Source of all values: a machine-learned model estimating the named method's output, not calculations or measurements. Some random noise has been added.

Note on Nb(110) on HfSi(210) (FeB structure) with F at a coverage of 0.29 ML where the two meet (remark: not checked against measurements): relaxed work of adhesion with ML-r2SCAN is 2.0 J/m2.
We report the ML-r2SCAN+rVV10 separation energy per unit area (after relaxation, impurity kept on the side that minimizes the energy) for a film of Au(001) on Ru-ended RuSi(111) (caesium chloride structure) with 2/3 ML of S at the interface (remark: this method has passed no lab check, and failed one on pairs that react) as 0.40 J/m².
Applied to a layer of Al3Sc(111) on a substrate of C49-type TiSi2(111) with 2.9e14 atoms/cm² of O sandwiched between them (remark: not checked against measurements), ML-r2SCAN gives the work of separation (relaxed separated slabs minus the joined interface, per unit area, with the impurity on its preferred side) as 1.4 J/m2.
Entry for the Sn(100)/rock salt-type TaC(001) stack with O at 1/3 monolayer coverage between the layers (remark: not checked against measurements): ML-r2SCAN relaxed work of separation = about 0.5 J/m².
